Estimates for ideal, clean interfaces

Within estimated r2SCAN+rVV10, copper(100) grown on lithium hydroxide (001) (remark: this method failed a lab check: work of separation) is found to have a work of separation of 0.36 J m-2.